Surrogate-model predictions

The complex formed by substitutional Ag and substitutional Sb in Si was studied in surrogate HSE (remark: shallow levels aren't counted), where its acceptor ionization energy (-/0) equals 0.79 eV.
Re migration by the interstitial mechanism in LaAlO3 [R-3c] (rhombohedral, charge +3) was studied in surrogate r²SCAN, where its migration barrier equals 3.01 eV.